Surrogate-model predictions

surrogate HSE06 run on monoclinic HfO2, Na interstitial and a single La atom replacing Hf on neighbouring sites finished: neutral-state association energy = 5.14 eV
ML-estimated HSE06 run on C in Fd-3m, Mo on C's site next to a vacancy of C finished: binding energy in the neutral charge state = 11.1 eV
ML-predicted HSE06 run on MgO in Fm-3m, Mn on Mg's site next to interstitial Be finished: binding energy (positive if they attract) (between neutral defects) = 1.18 eV
ML-HSE06 run on wurtzite AlN in P63mc, P_N-Si_Al complex finished: stabilization energy of the pair in P_N(+1) + Si_Al(+1) → P_N–Si_Al(+2) = -0.33 eV
estimated HSE06 run on HfZrO4 in Pc, Cu_Hf-Sr_Hf pair, an ordered alloy finished: pair binding energy for a Fermi level at the host's own trapped hole's level = 0.77 eV
ML-estimated HSE06 run on α-quartz SiO2, nearest-neighbor pair of Te substituting for O and Li substituting for Si finished: binding energy with pair and constituents neutral = 6.52 eV
surrogate HSE06 run on θ-Al2O3, Zn on the Al sublattice and Sc at a site normally held by Al on neighbouring sites finished: binding energy for E_F pinned at mid-gap = 0.07 eV
ML-HSE06 run on 3C-GaP, Ge_Ga substitution beside F substituting for P finished: binding energy of the +3 complex = -0.78 eV
ML-estimated HSE06 run on Si2N2O in Cmc21, one C atom in place of a host O atom paired with one S atom in place of a host O atom at nearest-neighbour distance finished: binding energy when E_F lies at the valence band's top = 0.9 eV
surrogate HSE06 run on silicon, Ag on Si's site next to interstitial Mn finished: binding energy (attraction positive) for Ag_Si(0) + Mn_i(+1) → Ag_Si–Mn_i(+1) = 1.4 eV
estimated HSE06 run on beta-Si3N4, Sc occupying one Si site immediately neighbouring Sc occupying one Si site finished: complex binding energy for total charge -1 = 0.18 eV
ML-HSE06 run on zinc-blende GaAs, Y_Ga-V_As pair finished: pair binding energy for a Fermi level at the valence band's top = 0.65 eV
ML-HSE06 run on wurtzite GaN, complex of C on the Ga sublattice and Ca at a site normally held by Ga at nearest-neighbour separation finished: binding energy (Fermi level at the conduction band's bottom) = 1.17 eV
ML-estimated HSE06 run on rutile SnO2, 1NN complex of substitutional Y on the Sn site with Ta on the Sn sublattice finished: binding energy in the neutral charge state = 2.88 eV
ML-HSE06 run on 4H-SiC, complex of a zinc atom occupying a carbon site and a hydrogen atom at an interstitial site finished: binding energy (positive if they attract) (Zn_C(-2) + H_i(+1) → Zn_C–H_i(-1)) = 2.4 eV
ML-predicted HSE06 run on hexagonal La2O3, nearest-neighbor pair of a Cd_La substitution and an As_O substitution finished: defect-pair binding energy for As_O(+1) + Cd_La(-1) → As_O–Cd_La(0) = 1.26 eV
estimated HSE06 run on α-SnO in P4/nmm, Cl atom occupying an O site paired with a Cu atom occupying a Sn site finished: binding energy in the neutral charge state = 1.14 eV
estimated HSE06 run on m-ZrO2, single Ti atom replacing Zr directly beside As at a site normally held by Zr finished: binding energy of the pair in charge state +2 = 0.29 eV
estimated HSE06 run on CuAu-I ordered InGaAs2, Mo_Ga-Li_i complex, an ordered alloy finished: complex binding energy with E_F at mid-gap = -0.07 eV
estimated HSE06 run on zinc-blende GaSb, complex of sodium at a gallium site and a Mn_i interstitial finished: pair binding energy (Na_Ga(-2) + Mn_i(+2) → Na_Ga–Mn_i(0)) = 1.25 eV
surrogate HSE06 run on zinc-blende AlAs, complex of Al on the As site and Fe substituting for Al finished: fixed-charge binding energy (q = 0) = 1.08 eV
ML-predicted HSE06 run on beta-Ga2O3, La on Ga's site next to interstitial Ga finished: neutral binding energy = 0.27 eV
estimated HSE06 run on tetragonal SrTiO3, S at a site normally held by O and N at a site normally held by O side by side finished: energy released by the reaction N_O(-1) + S_O(0) → N_O–S_O(-1) = -0.07 eV
ML-estimated HSE06 run on SiGe, ordered as zinc blende (the real alloy is random), substitutional tin on the silicon sublattice beside arsenic on the silicon site finished: binding energy (positive if they attract) (As_Si(+1) + Sn_Si(0) → As_Si–Sn_Si(+1)) = 0.01 eV
ML-HSE06 run on ceria (CeO2) in Fm-3m, Li at a site normally held by Ce paired with La on the Ce sublattice at nearest-neighbour distance finished: binding energy, neutral complex from neutral partners = 1.18 eV
surrogate HSE06 run on zinc-blende InP, substitutional As on the In site and As on the In sublattice on neighbouring sites finished: complex binding energy, As_In(0) + As_In(0) → As_In–As_In(0) = 0.36 eV
ML-predicted HSE06 run on h-BN in P63/mmc, nearest-neighbor pair of Mo at a B site and a C atom occupying a B site finished: binding energy of the pair in charge state +2 = -0.48 eV
ML-HSE06 run on hafnon, HfSiO4, complex of Ag substituting for Hf and substitutional W on the Hf site at nearest-neighbour separation finished: fixed-charge binding energy for Ag_Hf(-3) + W_Hf(-1) → Ag_Hf–W_Hf(-4) = -0.7 eV
ML-predicted HSE06 run on InGaZnO4 in P2/m, B on Ga's site next to Mg on Zn's site, an ordered alloy finished: binding energy in the neutral charge state = 0.09 eV